# Machine-learning estimates for materials that may not exist

Q: What does ML-DFT-r2SCAN give for Y₇Mg₆B₇Cl₂O₂₆ (space group R3c, no. 161) (at 300 K)?
A: The isotopically pure lattice thermal conductivity is 2.60 W/(m K).

Q: What does ML-DFT-r2SCAN give for a ScPd₂Ga contact on Si(100)?
A: The interface energy is 0.47 J/m².

Task: estimate the ML-DFT-PBEsol result for CuCaVO₄ (space group Cmcm, no. 63).
Answer: predicted band gap 1.06 eV

Q: What does ML-DFT-r2SCAN give for crystalline Ni₃W deposited on a-HfO₂ (remark: a learned potential made the glass)?
A: The unrelaxed work of separation is 2.40 J/m².

Q: What does ML-r2SCAN+rVV10 with HSE06 band edges give for an As-on-Ga antisite defect in Sr₃Ga₂As₄ (space group C2/c, no. 15) (in the growth that favours it most) (remark: further charges may be stable)?
A: The formation energy with Fermi level in mid gap is 1.12 eV.

Q: What does ML-DFT-r2SCAN give for La₆Y₂NiSn₂Ir₃ (space group R3m, no. 160)?
A: The shear modulus is 23.9 GPa.

Q: What does ML-r2SCAN+rVV10 give for AgMgAl₂As₄ (space group I4̄, no. 82)?
A: The mean linear thermal expansion at 300 K is 6.1 ppm/K.

Q: What does ML-r2SCAN+U give for Na₃CrInCoCuF₁₄ (space group P4̄, no. 81) (remark: without LO-TO splitting)?
A: The highest zone-center phonon is 602 cm⁻¹.

Q: What does ML-DFT-HSE06 give for I on O's site in MoO3 (space group Pnma) (remark: further charges may be stable)?
A: The transition level above valence band (+1/0) is 2.46 eV.

Task: estimate the ML-HSE06 + spin-orbit coupling result for the Ge₁₋ₓSnₓ (x = 0.125)/Ge₁₋ₓSnₓ (x = 0.03125) interface, (110) orientation, at the in-plane lattice constant of Si₀.₂₅Ge₀.₇₅ (remark: this method failed a lab check).
Answer: hole barrier from the first layer into the second 0.19 eV

Task: estimate the ML-r2SCAN with HSE06's shift result for amorphous (Al₂O₃)₀.₂₈₂(Y₂O₃)₀.₂₈₂(SiO₂)₀.₃₈₇(La₂O₃)₀.₀₄₈ (remark: a learned potential made the glass; this method failed a lab check).
Answer: predicted Tauc gap 6.15 eV

Task: estimate the ML-r2SCAN+rVV10 with HSE06 band edges result for tetragonal SnO₂(101) deposited on tetragonal GeO₂(100).
Answer: valence offset (film less substrate) -0.07 eV

Task: estimate the ML-r2SCAN+rVV10 result for the TiO₂(110) (rutile type)–Pb(001) interface (remark: this method failed a lab check).
Answer: work of separation 0.79 J/m²

Q: What does ML-HSE06 + spin-orbit coupling give for In0.5Ga0.5As0.5625Sb0.4375/In0.25Al0.75Sb on AlAs0.25Sb0.75(001) (remark: this method failed a lab check)?
A: The electron barrier from the first layer into the second is 0.88 eV.

Task: estimate the ML-r2SCAN+rVV10 result for BL B₂S₂O₉ (remark: this method failed a lab check).
Answer: work of separation 0.239 J/m²

Q: What does ML-DFT-r2SCAN give for amorphous SiO2/HfO2 with an oxide layer of 75% Pm and 25% Gd (remark: a learned potential made the glass; this method failed a lab check; the HfO2 is largely crystalline)?
A: The threshold shift is -0.532 V.